Machine-learning estimates, not calculations

| compound | space group | system | method | migration barrier [eV] |
|---|---|---|---|---|
| silicon (Si) | - | diffusion of interstitial Cu, charge state -1 | estimated r2SCAN | 0.47 |
| BAs | F-43m | Ta migration by the interstitial mechanism, zinc-blende, charge +4 | ML-predicted r2SCAN | 2.66 |